LiBaInF6 (lithium barium indium fluoride) (P-31c)
functional: ML-r2SCAN
high-frequency relative permittivity: 2.10